compound	functional	remark	φBn [eV]
monolayer BiOBr on PdBi2	ML-r²SCAN+rVV10 with HSE06 band edges	this method failed a lab check	-0.44
SnSe2 monolayer in contact with TaN (100)	ML-r²SCAN+rVV10 with HSE06 band edges	this method failed a lab check	0.06